Estimates for ideal, clean interfaces

P-31m Ta2N(10-10) covered by P-6m2 ZrTe(10-11) by ML-r2SCAN+rVV10 => work of separation W_sep 3.39 J m-2
Pm-3m CsPbCl3(100) covered by Pm-3m YMg(100) by ML-r2SCAN+rVV10 (remark: this method failed a lab check: work of separation) => work of separation W_sep 1.3 J m-2
P-3m1 CaZn2As2(10-11) covered by I4/mcm Ni2B(101) by ML-r2SCAN+rVV10 (remark: this method failed a lab check: work of separation) => work of separation W_sep 2.11 J m-2
P6/mmm AlB2(0001) covered by Cmcm VB(111) by ML-r2SCAN+rVV10 => work of separation W_sep 4.25 J m-2